{"compound": "neodymium cobalt oxide", "space_group": "Pnma", "method": "ML-r2SCAN+U", "mean acoustic wave velocity [km/s]": 4.01}
{"compound": "Ta₃NbV₂Te₄C₃Se₂", "space_group": "P3m1", "method": "ML-r²SCAN", "mean acoustic wave velocity [km/s]": 2.41}